Predictions of a model fitted to DFT for materials that may not exist.

We ran ML-DFT-r2SCAN on the barium ytterbium magnesium fluoride BaYbMg₃F₁₀ (space group P2₁/c, no. 14) (temp. 300 K) and found that its isotopically pure lattice thermal conductivity is 1.74 W/(m K).
We ran ML-DFT-r2SCAN on the silver holmium scandium oxide Ag₂HoScO₄ (space group P1, no. 1) and found that its mean lattice thermal conductivity with one isotope of each element at 300 K by the Boltzmann equation in r2SCAN is 4.2 W/(m K).
We ran ML-DFT-r2SCAN on SrGeIrO₆ (space group P-31c, no. 163) (temp. 300 K) and found that its isotopically pure lattice thermal conductivity is 6.8 W/(m K).
We ran ML-r2SCAN+rVV10 on Ag₇VTaSmTe₁₀ (space group P-42m, no. 111) (temp. 300 K) and found that its isotopically pure lattice thermal conductivity is 0.87 W/(m K).
When GeSiSe₄ (space group P2₁/c, no. 14) (temp. 300 K) is calculated with ML-DFT-r2SCAN, the isotopically pure lattice thermal conductivity is 1.26 W/(m K).
When SeO₂F (space group P-1, no. 2) (temp. 300 K) is calculated with ML-r2SCAN+U, the isotopically pure lattice thermal conductivity is 1.56 W/(m K).
When Zn₂KPo₂ (space group P-1, no. 2) is calculated with ML-DFT-r2SCAN, the mean lattice thermal conductivity with one isotope of each element at 300 K by the Boltzmann equation in r2SCAN is 0.64 W/(m K).
When Te3Bi2 (space group C2/m) (temperature: 300) is calculated with ML-DFT-r2SCAN, the mean lattice thermal conductivity with one isotope of each element at 300 K by the Boltzmann equation in r2SCAN is 0.88 W/(m K).
We ran ML-DFT-r2SCAN on La12ErSc3B16O48 (space group R32) (at 300 K) and found that its isotopically pure lattice thermal conductivity is 1.83 W/(m K).
When the rubidium gadolinium lithium sulfide Rb₂Gd₄Li₄S₉ (space group C2/m, no. 12) (temp. 300 K) is calculated with ML-DFT-r2SCAN, the isotopically pure lattice thermal conductivity is 2.17 W/(m K).
When the bismuth yttrium sulfide Bi₃YS₆ (space group R-3, no. 148) is calculated with ML-DFT-r2SCAN, the mean lattice thermal conductivity with one isotope of each element at 300 K by the Boltzmann equation in r2SCAN is 1.24 W/(m K).
When Rh₂Ag₂GeO₆ (space group C2/m, no. 12) (temp. 300 K) is calculated with ML-DFT-r2SCAN, the isotopically pure lattice thermal conductivity is 19.3 W/(m K).
When VBaAs₂O₈ (space group P2₁/c, no. 14) (temp. 300 K) is calculated with ML-r2SCAN+U+rVV10, the isotopically pure lattice thermal conductivity is 1.26 W/(m K).
When CrTeAt (space group I41md) (at 300 K) is calculated with ML-r2SCAN+rVV10, the isotopically pure lattice thermal conductivity is 3.7 W/(m K).
When In₂BeGeN₄ (space group Pmn2₁, no. 31) is calculated with ML-DFT-r2SCAN, the mean lattice thermal conductivity with one isotope of each element at 300 K by the Boltzmann equation in r2SCAN is 24.1 W/(m K).
We ran ML-r2SCAN+rVV10 on the thallium iron telluride TlFeTe₂ (space group I-42d, no. 122) (temp. 300 K) and found that its isotopically pure lattice thermal conductivity is 0.46 W/(m K).